Machine-learning estimates, not calculations

[estimated r²SCAN+rVV10] Hf5Al3N(10-10)/LaZn5(10-10): work of separation per unit area = 2.8 J/m^2
[estimated r²SCAN+rVV10] P63/mmc Mg(0001) on P-62m CaAgAs(10-10) (remark: this method failed a lab check: work of separation): work of separation per unit area = 1.6 J/m^2
[estimated r²SCAN+rVV10] Cmcm ZrTe5(010) on P41212 Ti5Si4(100): work of separation per unit area = 1.4 J/m^2
[estimated r²SCAN+rVV10] Fm-3m ThGe(100) on Fm-3m YSb(100): work of separation per unit area = 1.6 J/m^2
[estimated r²SCAN+rVV10] cubic ZrO2(110)/cubic GeTe(110): work of separation per unit area = 0.8 J/m^2
[estimated r²SCAN+rVV10] FeSe2(101)/CuInS2(101): work of separation per unit area = 0.6 J/m^2
[estimated r²SCAN+rVV10] Ta3N5(110)/tetragonal BaTiO3(110): work of separation per unit area = 1.6 J/m^2
[estimated r²SCAN+rVV10] In(101)/BaHCl(101) (remark: this method failed a lab check: work of separation): work of separation per unit area = 0.5 J/m^2
[estimated r²SCAN+rVV10] Au(110)/CuAlTe2(001) (remark: this method failed a lab check: work of separation): work of separation per unit area = 1.5 J/m^2
[estimated r²SCAN+rVV10] Fm-3m VH2(111) on P-31m BaSb2O6(10-11) (remark: this method failed a lab check: work of separation): work of separation per unit area = 1.9 J/m^2
[estimated r²SCAN+rVV10] SrMg(100)/Ti2O(10-10): work of separation per unit area = 2.4 J/m^2
[estimated r²SCAN+rVV10] P21/c Co2Al9(101) on P63/mmc Hf(10-11): work of separation per unit area = 3.8 J/m^2
[estimated r²SCAN+rVV10] KErTe2(10-14)/Ca3SiO(100): work of separation per unit area = 0.8 J/m^2
[estimated r²SCAN+rVV10] ScGe(001)/ThO2(111) (remark: this method failed a lab check: work of separation): work of separation per unit area = 1.1 J/m^2
[estimated r²SCAN+rVV10] I4/mmm Bi2O2Se(103) on C2 BaTi2O5(001): work of separation per unit area = 0.8 J/m^2
[estimated r²SCAN+rVV10] Ti9Se2(010)/BeS(110) (remark: this method failed a lab check: work of separation): work of separation per unit area = 1 J/m^2
[estimated r²SCAN+rVV10] YF3(010)/ZrCoBi(110): work of separation per unit area = 0.7 J/m^2
[estimated r²SCAN+rVV10] MoSi2(101)/GaF3(0001) (remark: this method failed a lab check: work of separation): work of separation per unit area = 1.5 J/m^2
[estimated r²SCAN+rVV10] Ir(111)/CuAu3(111): work of separation per unit area = 3.3 J/m^2
[estimated r²SCAN+rVV10] Pt2Ge(10-10)/PtSn(10-10): work of separation per unit area = 2.4 J/m^2
[estimated r²SCAN+rVV10] Pm-3m Ti3AlC(110) on Pnma YCrO3(100) (remark: this method failed a lab check: work of separation): work of separation per unit area = 3.3 J/m^2
[estimated r²SCAN+rVV10] CrN(100)/cubic CsPbBr3(100): work of separation per unit area = 0.7 J/m^2
[estimated r²SCAN+rVV10] PtTe(0001)/Ag3AsS4(010) (remark: this method failed a lab check: work of separation): work of separation per unit area = 0.4 J/m^2
[estimated r²SCAN+rVV10] CaCrO4(100)/Y2Si2O7(110): work of separation per unit area = 0.8 J/m^2